Surrogate-model predictions

ML-predicted HSE06 hybrid DFT predicts that Mn migration by the interstitial mechanism in SiC (space group P63mc) (4H, charge 0) has a migration barrier of 2.46 eV. ML-r2SCAN meta-GGA gives vacancy-mediated iodine diffusion on the arsenic sublattice in GaAs (space group F4̄3m) (zinc-blende, +3 charge state) a migration barrier of 2.63 eV. ML-estimated r2SCAN meta-GGA predicts that diffusion of interstitial gold in Al₂O₃ (space group C2/m) (θ-phase, +3 charge state) has a migration barrier of 1.11 eV. ML-r2SCAN meta-GGA predicts that vacancy-mediated magnesium diffusion on the titanium sublattice in TiSi₂ (space group Fddd) (C54) has a migration barrier of 3.77 eV.